Estimated by a model fitted to DFT

[ML-predicted r2SCAN+rVV10] tetragonal FeNi(001)/monoclinic NdS₂(010) stack (remark: this method failed a lab check: work of separation): work of separation = 1.93 J/m²